Estimated by a model fitted to DFT

| compound | functional | remark | work of separation [J/m²] |
|---|---|---|---|
| Cmcm CaAg(111) on Pm-3m ErMg(100) | ML-r2SCAN+rVV10 | - | 1.6 |
| CoSn2(110) [I4/mcm]/Ho(10-10) [P6_3/mmc] junction | ML-r2SCAN+rVV10 | - | 3 |
| PrMg(110) [Pm-3m]/Cr5B3(101) [I4/mcm] junction | ML-r2SCAN+rVV10 | - | 3.5 |
| CoS2(100) [Pa-3]/Cu(100) [Fm-3m] junction | ML-r2SCAN+rVV10 | - | 1.9 |
| Co(111) [Fm-3m]/CuBS2(110) [I-42d] junction | ML-r2SCAN+rVV10 | this method failed a lab check: work of separation | 1.8 |
| MgAg(100) [Pm-3m]/ZnS(100) [F-43m] junction | ML-r2SCAN+rVV10 | this method failed a lab check: work of separation | 1.2 |
| Nb3Pt(111) [Pm-3n]/PbI2(0001) [P6_3mc] junction | ML-r2SCAN+rVV10 | this method failed a lab check: work of separation | 1 |
| HfO2(110) [Pca2_1]/Ba2ZrS4(001) [I4/mmm] junction | ML-r2SCAN+rVV10 | - | 1.5 |
| Os(0001)/TiO2(110) (brookite type) | ML-r2SCAN+rVV10 | this method failed a lab check: a work of adhesion's change between two substrates | 1.3 |
| Bi2Ru2O7(111) [Fd-3m]/FeRh(111) [Pm-3m] junction | ML-r2SCAN+rVV10 | - | 3 |
| LiGa(111) [Fd-3m]/Co(110) [Fm-3m] junction | ML-r2SCAN+rVV10 | - | 2.5 |
| YB6(111) [Pm-3m]/ZnGa2O4(111) [Fd-3m] junction | ML-r2SCAN+rVV10 | this method failed a lab check: work of separation | 2.2 |
| Ni3Sn4(001) [C2/m]/CoPt(001) [P4/mmm] junction | ML-r2SCAN+rVV10 | - | 3.3 |
| VTc(110) [Pm-3m]/CuInO2(11-20) [R-3m] junction | ML-r2SCAN+rVV10 | this method failed a lab check: work of separation | 2.4 |
| TaB(010) [Cmcm]/ZnGa2O4(110) [Fd-3m] junction | ML-r2SCAN+rVV10 | this method failed a lab check: work of separation | 2.9 |
| TiB(001) [Pnma]/CsICl2(11-20) [R-3m] junction | ML-r2SCAN+rVV10 | this method failed a lab check: work of separation | 2 |
| Sn(110) [I4_1/amd]/Mg(10-10) [P6_3/mmc] junction | ML-r2SCAN+rVV10 | - | 1.3 |
| C2/m Pt3Si(10-1) on R-3m RbNdO2(10-14) | ML-r2SCAN+rVV10 | this method failed a lab check: work of separation | 1.4 |
| HoTl(100) [Pm-3m]/AgCl(100) [Fm-3m] junction | ML-r2SCAN+rVV10 | this method failed a lab check: work of separation | 2.1 |
| Fd-3m LaPt2(111) on Cmcm CaTi2O4(001) | ML-r2SCAN+rVV10 | - | 2.4 |
| R-3m PtTe(0001) on P-3m1 Mg3Sb2(0001) | ML-r2SCAN+rVV10 | this method failed a lab check: work of separation | 0.7 |
| Bi2O2Se(101) [I4/mmm]/LaN(100) [Fm-3m] junction | ML-r2SCAN+rVV10 | - | 1.1 |
| Na2S(111) [Fm-3m]/K2S(111) [Fm-3m] junction | ML-r2SCAN+rVV10 | - | 0.3 |
| NaI(100) [Fm-3m]/HfO2(100) [Pca2_1] junction | ML-r2SCAN+rVV10 | - | 0.4 |
| Al(001)/rhombohedral trifluoride-type AlF3(01−12) | ML-r2SCAN+rVV10 | this method failed a lab check: a work of adhesion's change between two substrates | 0.4 |
| P63/mcm Hf5Al3N(10-11) on Im-3m Ta(110) | ML-r2SCAN+rVV10 | - | 3.7 |
| Fm-3m Cu(110) on Fm-3m PbF2(111) | ML-r2SCAN+rVV10 | this method failed a lab check: work of separation | 0.9 |
| NaInS2(10-14) [R-3m]/RbN3(112) [I4/mcm] junction | ML-r2SCAN+rVV10 | - | 0.3 |
| Bi4Se3(0001) [R-3m]/AuZn(111) [Pm-3m] junction | ML-r2SCAN+rVV10 | - | 1 |
| TaN(10-11) [P-6m2]/Si(100) [Fd-3m] junction | ML-r2SCAN+rVV10 | this method failed a lab check: work of separation | 3.2 |
| Mg2GeO4(110) [Fd-3m]/CdS(110) [F-43m] junction | ML-r2SCAN+rVV10 | - | 1.4 |
| LiPd(10-10) [P-6m2]/Ba2ZnN2(101) [I4/mmm] junction | ML-r2SCAN+rVV10 | this method failed a lab check: work of separation | 1 |